{"formula": "cubic LiF(100)/cubic InAs(111)A stack", "xc": "ML-r2SCAN+rVV10", "remark": "this method failed a lab check", "work of interfacial separation [J m⁻²]": 0.29}
{"formula": "junction between In₀.₃₇₅Ga₀.₆₂₅As₀.₈₁₂₅Sb₀.₁₈₇₅ and InₓGa₁₋ₓAs (x = 0.625) on a (001) Al₀.₅₆₂₅Ga₀.₄₃₇₅As₀.₂₅Sb₀.₇₅ substrate", "xc": "ML-HSE06 with spin–orbit coupling", "remark": "this method failed a lab check", "ΔE_c (In₀.₆₂₅Ga₀.₃₇₅As relative to In₀.₃₇₅Ga₀.₆₂₅As₀.₈₁₂₅Sb₀.₁₈₇₅) [eV]": -0.10}
{"formula": "Lu₂₉Mo₂₆Zr₂₆N₁₉ glass", "xc": "ML-r2SCAN", "remark": "a learned potential made the glass", "formation energy per atom [eV per atom]": -0.51}
{"formula": "junction between β-(AlₓGa₁₋ₓ)₂O₃ (x = 0.375) and β-AlInₓGa₁₋ₓO₃ (x = 0.5) on a (001) β-Al₁.₅Ga₀.₅O₃ substrate", "xc": "an ML model of a dielectric-dependent hybrid with spin–orbit coupling", "remark": "this method failed a lab check", "ΔE_c (β-AlIn₀.₅Ga₀.₅O₃ relative to β-Al₀.₇₅Ga₁.₂₅O₃) [eV]": -0.71}
{"formula": "BaTi₂Te₂", "sg": "Pnma", "xc": "ML-r2SCAN", "r2SCAN electronic dielectric constant": 14.8}
{"formula": "Sc₃InGa₂O₉", "sg": "P6₃/mmc", "xc": "ML-r2SCAN+rVV10", "effective mass of electrons [m_e]": 0.46}
{"formula": "V₄Cu₇Pd₂₂W(110) surface", "sg": "P4/mmm", "xc": "ML-r2SCAN", "work function [eV]": 4.72}
{"formula": "CuAl₅Se₈", "sg": "C2", "case": "at 300 K", "xc": "ML-r2SCAN", "lattice thermal conductivity without isotope scattering [W/(m·K)]": 6.4}
{"formula": "BaSnPt₂S₁₂", "sg": "P2₁3", "case": "at 300 K", "xc": "ML-r2SCAN+rVV10", "lattice thermal conductivity without isotope scattering [W/(m·K)]": 0.65}
{"formula": "Be₂Zn₃Si₄N₂O₁₀", "sg": "P1", "xc": "ML-r2SCAN", "shear modulus [GPa]": 75}
{"formula": "Ge₄₀As₉S₈Se₄₃ glass", "xc": "an ML model of a learned potential", "ρ [g/cm3]": 4.37}
{"formula": "Pd₃Ta on HfO₂", "xc": "ML-r2SCAN", "remark": "a learned potential made the glass; this method failed a lab check", "effective work function [eV]": 4.31}
{"formula": "Cs₅TiCl₈", "sg": "Cmmm", "xc": "ML-HSE06", "estimated VBM–CBM gap [eV]": 2.90}
{"formula": "Si₇₁H₁₇C₁₂ glass (mass density 2.246 g cm⁻³)", "xc": "ML-r2SCAN+rVV10", "remark": "a learned potential made the glass", "formation energy per atom [eV per atom]": 0.23}
{"formula": "GaN (gallium nitride)", "sg": "F4̄3m", "case": "migration of the gallium vacancy, ion charge: 3, path: the easiest", "xc": "ML-r2SCAN on a learned potential's paths", "activation barrier for hopping [eV]": 2.12}
{"formula": "Sn₃Po₂Sb₂S₆O(0001) surface", "sg": "R3̄m", "xc": "ML-r2SCAN+rVV10", "ionization energy [eV]": 5.28}